Estimates, from a fitted model

# ML-estimated dielectric constant; ML-estimated thermal conductivity κ [W/(m K)]; ML-estimated Debye temperature θ_D [K]; ML-estimated fundamental band gap [electron-volts]; ML-estimated volume per atom [Å³/atom]
Ge0.96Si0.04O2 (P3121, no. 152) is 6.2 7.9 365 5.43 13.3
Na2SiAg4Pd2Cl14 is 6.2 0.415 152 2.01 24
CoGaO3 is 12.7 9.2 573 2.10 9.3
EuSr4B3O10 is 10.6 2.45 391 3.41 13.5
NdTa0.95Nb0.05SnO6 (Pnma, no. 62) is 24.7 3.32 438 3.93 13.2
Ba2ZnP2 is 19.5 1.28 242 1.28 29
Te0.9Se0.1 is 40.6 1.25 152 0.47 33
Yb4Si5NiO17 is 9.9 4.28 492 4.10 11.9
Ba9GeP4WO8 is 15.7 1.11 243 1.13 23
CoZr2Sr2O7 is 22.2 2.21 482 2.91 13.2
TaTiSmS6 is 45.2 1.48 278 0.72 21
Si2S2Ge is 12.7 5.7 345 1.55 21
aluminium difluoride is 7.7 4.70 365 5.32 13.5
Fe0.69Mn0.23O (Fm-3m, no. 225) is 20.0 5.2 455 1.39 10.3
MgCaO3 (P63cm, no. 185) is 9.6 4.59 614 4.68 11.5
Pb0.89Mg0.11TiO3 is 95 2.18 325 3.69 12.8
LiAsZnO4 is 6.6 4.11 385 4.89 12.6
ScClO is 9.4 8.3 358 5.73 17.9
Rb2SiGe3Te9 is 13.0 0.59 141 0.97 35
MoSr3O6 (P21/c, no. 14) is 21.5 2.01 407 2.80 14.5
V0.6035Fe0.3395O (Fm-3m) is 18.1 7.0 486 0.87 10.0
NbRhSr2S6 is 20.9 1.23 290 1.03 21
Ti0.25Zr0.25Hf0.25Pt0.0125Sn0.2375O2 is 27.5 2.85 486 3.42 11.4
PdCl is 8.2 5.7 171 1.51 20